Estimates from a network trained on simulations for possibly hypothetical materials (not calculations).

BaRh₃GaB (Cmcm); ML-r2SCAN; interband ε_2 at 0.75 eV: 28.2
glassy Ge₀.₂₈Te₀.₅₄S₀.₁₈; ML-r²SCAN+rVV10 (remark: a learned potential made the glass); average CN: 2.6
MgNiGe₂O₆ (Fdd2), Al replacing Mg (Al_Mg), defect formation energy minimized over growth conditions; ML-r²SCAN with HSE06 band edges (remark: further charges may be stable); formation energy E_f of the defect with charge +1 for a Fermi level at the top of the valence band: -2.55 eV
KNi₂Al₂SbGe₂O₁₂ (C2); ML-r²SCAN+U; energetic preference for ferromagnetism over the lowest-lying alternative ordering: -2 meV per magnetic atom